Surrogate-model predictions

Task: estimate the ML-HSE06 result for Cl on the C sublattice paired with P substituting for Si at nearest-neighbour distance in β-SiC.
Answer: binding energy associated with Cl_C(+1) + P_Si(+1) + 2 e⁻ → Cl_C–P_Si(0) 0.87 eV

Q: What does ML-HSE06 give for Si substituting for Al in the first coordination shell of an extra C atom between lattice sites in alpha-Al2O3?
A: The binding energy (positive if they attract) (Si_Al(0) + C_i(-2) → Si_Al–C_i(-2)) is 2.51 eV.

Task: estimate the ML-predicted HSE06 result for F on O's site next to Li on Sn's site in rutile SnO2.
Answer: binding energy (positive if they attract) (F_O(+1) + Li_Sn(-2) → F_O–Li_Sn(-1)) 1.79 eV

Q: What does estimated r2SCAN give for N interstitial, q = -3 in polar orthorhombic HfO2?
A: The long-range migration barrier is 1.28 eV.

Task: estimate the ML-estimated HSE06 result for the F_i-Ni_i pair in c-Si.
Answer: binding energy (positive if they attract) (between neutral defects) 0.21 eV

Task: estimate the ML-estimated HSE06 result for C on Si's site next to Sb on Si's site in α-quartz SiO2 [P3221].
Answer: binding energy at E_F = the conduction band's bottom 1.43 eV

Task: estimate the surrogate r2SCAN result for the +6 state of the interstitial Cr atom in ZrO2 [P21/c] (monoclinic).
Answer: long-range migration barrier 2.06 eV

Q: What does ML-estimated HSE06 give for Nb at a site normally held by Ga immediately neighbouring a single Li atom replacing Ga in β-Ga2O3 (remark: shallow levels aren't counted)?
A: The E(+1/0) − E_VBM is 0.88 eV.

Task: estimate the ML-predicted HSE06 result for Ni_i in charge state +2 in cuprite Cu2O.
Answer: migration barrier 0.8 eV

Q: What does surrogate HSE06 give for Cd on La's site next to Cl on O's site in hexagonal La2O3?
A: The fixed-charge binding energy for Cd_La(+1) + Cl_O(+1) → Cd_La–Cl_O(+2) is 1.19 eV.

Task: estimate the ML-predicted HSE06 result for Zr on B's site next to interstitial Cu in BN [F-43m] (remark: shallow levels aren't counted).
Answer: ε(+2/+1) referenced to the valence band edge 3.45 eV

Task: estimate the surrogate HSE06 result for the Be_In-Ti_In pair in bixbyite In2O3 [Ia-3] (remark: shallow levels aren't counted).
Answer: location of ε(+1/0) above the valence band edge 0.86 eV

Task: estimate the ML-estimated HSE06 result for Ca replacing a W atom paired with a Sr atom occupying a W site in tungstenite (WS2) [P63/mmc].
Answer: stabilization energy of the pair in Ca_W(-1) + Sr_W(0) → Ca_W–Sr_W(-1) 1.46 eV

Task: estimate the estimated HSE06 result for Cl at an interstitial site adjacent to I occupying one N site in wurtzite GaN.
Answer: complex binding energy for total charge +2 0.11 eV

Q: What does ML-estimated HSE06 give for Sn in place of one Si atom paired with Te on the N site in β-Si3N4?
A: The fixed-charge binding energy (q = -2) is 1.44 eV.

Task: estimate the surrogate HSE06 result for a nearest-neighbor pair of Sb in place of one C atom and Li at a C site in C [Fd-3m].
Answer: neutral complex dissociation energy 9.03 eV

Task: estimate the ML-predicted r2SCAN result for interstitially diffusing Ta in charge state +5 in LaAlO3 [R-3c] (rhombohedral).
Answer: long-range migration barrier 3.5 eV

Task: estimate the ML-estimated HSE06 result for C substituting for Zn paired with C occupying one Zn site at nearest-neighbour distance in wurtzite ZnO (remark: shallow levels aren't counted).
Answer: E_C − ε(+4/+2) 1.43 eV

Q: What does estimated HSE06 give for Ca on Zr's site next to Zn on Hf's site in HfZrO4 [Pc] (an ordered alloy) (remark: shallow levels aren't counted)?
A: The transition level above valence band (-1/-2) is 1.34 eV.

Task: estimate the surrogate HSE06 result for the +3 state of Al in interstitial configuration in bulk 2H-MoS2.
Answer: diffusion barrier 1.2 eV

Q: What does ML-HSE06 give for interstitial F beside N at a Ge site in diamond-cubic Ge?
A: The neutral complex dissociation energy is 1.43 eV.

Task: estimate the ML-estimated HSE06 result for Mg occupying one Si site in the first coordination shell of a single S atom replacing O in sinoite (Si2N2O).
Answer: neutral-state association energy 2.62 eV

Q: What does surrogate HSE06 give for a nearest-neighbor pair of a Ti_Ga substitution and As on the Ga site in zinc-blende GaAs (remark: shallow levels aren't counted)?
A: The +3/+2 thermodynamic level (from VBM) is 0.06 eV.

Q: What does estimated HSE06 give for the Al_Ge-S_O pair in rutile GeO2 (remark: shallow levels aren't counted)?
A: The charge transition level (+5/+3) below the conduction band minimum is 3.44 eV.